Approximate values: calculated results with some random noise added.

The value we adopt for the approximate r²SCAN+rVV10 with HSE06 band edges VBM of the bottom layer relative to the top layer of GaSe/antimonene bilayer (remark: this method failed a lab check: barrier for holes) is 1.65 eV.
Estimated VBM of the bottom layer relative to the top layer for ZrNBr/phosphorene bilayer (remark: this method failed a lab check: barrier for holes) (approximate r²SCAN+rVV10 with HSE06 band edges): about 1.50 eV.
Question: For MoSSe/PtSSe bilayer (remark: this method failed a lab check: barrier for holes), what is the VBM of the bottom layer relative to the top layer in approximate r²SCAN+rVV10 with HSE06 band edges? Answer: -0.39 eV.
Next is MgI2/YOBr bilayer (remark: this method failed a lab check: barrier for holes), where approximate r²SCAN+rVV10 with HSE06 band edges puts the VBM of the bottom layer relative to the top layer at about -1.35 eV.
The short answer is that the approximate r²SCAN+rVV10 with HSE06 band edges VBM of the bottom layer relative to the top layer for BiOCl on PbFI (remark: this method failed a lab check: barrier for holes) is 1.42 eV.
The predicted VBM of the bottom layer relative to the top layer for GaS/W0.75Mo0.25Se2 bilayer (remark: this method failed a lab check: barrier for holes), using approximate r²SCAN+rVV10 with HSE06 band edges, is about 1.33 eV.
Method: approximate r²SCAN+rVV10 with HSE06 band edges; property: VBM of the bottom layer relative to the top layer; structure: PtTeSe/W0.25Mo0.75S2 bilayer (remark: this method failed a lab check: barrier for holes); value: -0.7 eV.
The approximate r²SCAN+rVV10 with HSE06 band edges result for the VBM of the bottom layer relative to the top layer of BiClTe/WSeTe bilayer (remark: this method failed a lab check: barrier for holes) is about 1.43 eV.
The short answer is that the approximate r²SCAN+rVV10 with HSE06 band edges VBM of the bottom layer relative to the top layer for PtTeSe/ZrSSe bilayer (remark: this method failed a lab check: barrier for holes) is -0.43 eV.
